Learned estimates of DFT results for real and hypothetical materials.

Calculations on monoclinic RbCs7Br8O8F32 (space group C2) with ML-DD-r2SCANH with spin-orbit coupling yield a DD-r²SCANH Eg(min. direct) − Eg(fundamental) of 0.000 eV.
Calculations on Ca4SnSe2O3 (space group R-3m) with ML-DD-r2SCANH with spin-orbit coupling yield a DD-r²SCANH Eg(min. direct) − Eg(fundamental) of 0.197 eV.
Calculations on triclinic HfPbSiO5 (space group P-1) with ML-DD-r2SCANH with spin-orbit coupling yield a DD-r²SCANH Eg(min. direct) − Eg(fundamental) of 0.044 eV.
Calculations on cubic CN (space group Pa-3) with ML-DD-r2SCANH yield a DD-r²SCANH Eg(min. direct) − Eg(fundamental) of 0.048 eV.
With ML-DD-r2SCANH with spin-orbit coupling, we obtain for SeS3 (space group Fd-3m) a DD-r²SCANH Eg(min. direct) − Eg(fundamental) of 0.041 eV.
With ML-DD-r2SCANH with spin-orbit coupling, we obtain for monoclinic CdK6Te4 (space group Pm) a DD-r²SCANH Eg(min. direct) − Eg(fundamental) of 0.000 eV.
Calculations on rhombohedral SnCa4Se2Te3 (space group R-3m) with ML-DD-r2SCANH with spin-orbit coupling yield a DD-r²SCANH Eg(min. direct) − Eg(fundamental) of 0.182 eV.
Calculations on orthorhombic Ti3Si2O10 (space group Fdd2) with ML-DD-r2SCANH with spin-orbit coupling yield a DD-r²SCANH Eg(min. direct) − Eg(fundamental) of 0.029 eV.
With ML-DD-r2SCANH with spin-orbit coupling, we obtain for monoclinic SnY2Te4 (space group C2/m) a DD-r²SCANH Eg(min. direct) − Eg(fundamental) of 0.305 eV.
Calculations on orthorhombic GeS2 (space group F222) with ML-DD-r2SCANH with spin-orbit coupling yield a DD-r²SCANH Eg(min. direct) − Eg(fundamental) of 0.032 eV.
With ML-DD-r2SCANH with spin-orbit coupling, we obtain for SrLuHO2 (space group P31) a DD-r²SCANH Eg(min. direct) − Eg(fundamental) of 0.136 eV.
With ML-DD-r2SCANH with spin-orbit coupling, we obtain for monoclinic Ti2Tl2S5 (space group P2) a DD-r²SCANH Eg(min. direct) − Eg(fundamental) of 0.082 eV.
Calculations on orthorhombic ordered ZnSe0.75Te0.25 (space group Pmm2) with ML-DD-r2SCANH with spin-orbit coupling yield a DD-r²SCANH Eg(min. direct) − Eg(fundamental) of 0.002 eV.
With ML-DD-r2SCANH with spin-orbit coupling, we obtain for orthorhombic In3CuP2S2 (space group Fmm2) a DD-r²SCANH Eg(min. direct) − Eg(fundamental) of 0.001 eV.
Calculations on ScAsS4 (space group P3221) with ML-DD-r2SCANH with spin-orbit coupling yield a DD-r²SCANH Eg(min. direct) − Eg(fundamental) of 0.076 eV.
With ML-DD-r2SCANH with spin-orbit coupling, we obtain for Ba2BN2F (space group Fm-3m) a DD-r²SCANH Eg(min. direct) − Eg(fundamental) of 0.159 eV.
Calculations on hexagonal Ni4GeTe3S4O24 (space group P-6c2) with ML-DD-r2SCANH with spin-orbit coupling yield a DD-r²SCANH Eg(min. direct) − Eg(fundamental) of 0.025 eV.
With ML-DD-r2SCANH with spin-orbit coupling, we obtain for tetragonal ordered MgSe0.25Te0.75 (space group I-42m) a DD-r²SCANH Eg(min. direct) − Eg(fundamental) of 0.000 eV.
With ML-DD-r2SCANH with spin-orbit coupling, we obtain for Ba2SeS (space group P-4m2) a DD-r²SCANH Eg(min. direct) − Eg(fundamental) of 0.027 eV.
With ML-DD-r2SCANH with spin-orbit coupling, we obtain for orthorhombic WZn3N4 (space group Aem2) a DD-r²SCANH Eg(min. direct) − Eg(fundamental) of 0.191 eV.
Calculations on monoclinic SnSr2Te4 (space group P2_1/m) with ML-DD-r2SCANH with spin-orbit coupling yield a DD-r²SCANH Eg(min. direct) − Eg(fundamental) of 0.004 eV.
Calculations on rhombohedral In2Ca2O5 (space group R3m) with ML-DD-r2SCANH with spin-orbit coupling yield a DD-r²SCANH Eg(min. direct) − Eg(fundamental) of 0.011 eV.
With ML-DD-r2SCANH with spin-orbit coupling, we obtain for tetragonal ordered Sn0.25Ge0.25Si0.5 (space group I-42d) a DD-r²SCANH Eg(min. direct) − Eg(fundamental) of 0.088 eV.
With ML-DD-r2SCANH with spin-orbit coupling, we obtain for MgWO4 (space group P-1) a DD-r²SCANH Eg(min. direct) − Eg(fundamental) of 0.044 eV.
Calculations on Cs2GdSn2BiO8 (space group C2/c) with ML-DD-r2SCANH with spin-orbit coupling yield a DD-r²SCANH Eg(min. direct) − Eg(fundamental) of 0.125 eV.
With ML-DD-r2SCANH with spin-orbit coupling, we obtain for tetragonal LiBSe2 (space group I-42d) a DD-r²SCANH Eg(min. direct) − Eg(fundamental) of 0.000 eV.
With ML-DD-r2SCANH, we obtain for monoclinic Ge4Se2F12 (space group P2_1/c) a DD-r²SCANH Eg(min. direct) − Eg(fundamental) of 0.020 eV.
Calculations on monoclinic Ga2HgS3 (space group C2/m) with ML-DD-r2SCANH with spin-orbit coupling yield a DD-r²SCANH Eg(min. direct) − Eg(fundamental) of 0.163 eV.
With ML-DD-r2SCANH with spin-orbit coupling, we obtain for monoclinic SO3 (space group C2/c) a DD-r²SCANH Eg(min. direct) − Eg(fundamental) of 0.126 eV.
With ML-DD-r2SCANH with spin-orbit coupling, we obtain for monoclinic PdCa2S4 (space group P2/m) a DD-r²SCANH Eg(min. direct) − Eg(fundamental) of 0.068 eV.
With ML-DD-r2SCANH with spin-orbit coupling, we obtain for triclinic AlAgTlLiS4 (space group P1) a DD-r²SCANH Eg(min. direct) − Eg(fundamental) of 0.041 eV.
Calculations on orthorhombic LuZnHO2 (space group Imma) with ML-DD-r2SCANH with spin-orbit coupling yield a DD-r²SCANH Eg(min. direct) − Eg(fundamental) of 0.194 eV.